Estimates, from a fitted model

Columns: ML-estimated Young's modulus [GPa]; ML-estimated Debye characteristic temperature [K]; ML-estimated formation energy [eV/atom]
Er2B4Ir5: 230, 300, -0.69
Si<sub>5</sub>Ag<sub>2</sub>Hg<sub>12</sub>Te<sub>14</sub>S<sub>3</sub>: 32, 140, -0.20
Mo<sub>3</sub>C<sub>2</sub>: 410, 620, -0.15
Mn<sub>1.1</sub>Nb<sub>1.9</sub>: 190, 370, -0.08
SeAgP: 44, 190, -0.14
Ta<sub>0.54</sub>Fe<sub>0.37</sub>Ni<sub>0.0054</sub>Pt<sub>0.0846</sub>: 270, 330, -0.24
Rh<sub>3</sub>N: 270, 400, 0.12
Ca2Hf2NiS7: 78, 290, -1.76
EuCo<sub>12</sub>B<sub>6</sub> (R-3m, rhombohedral): 260, 500, -0.31
K<sub>0.1</sub>Sr<sub>0.9</sub>Fe<sub>2</sub>As<sub>2</sub>: 90, 260, -0.60
Nb<sub>3.09</sub>Ni<sub>9.91</sub> (R-3m, rhombohedral): 240, 400, -0.32
F: 9, 160, -0.22
Ti<sub>0.66</sub>Al<sub>0.34</sub>N: 450, 900, -1.71
Si<sub>2</sub>F: 77, 430, -1.12
Li<sub>2</sub>K<sub>6</sub>PtO<sub>6</sub>: 55, 310, -1.50
Co2O3: 290, 620, -1.27